monolayer TiS3 on NbC(100) by ML-r²SCAN+rVV10 with HSE06 band edges (remark: this method failed a lab check) -> electron barrier 0.11 eV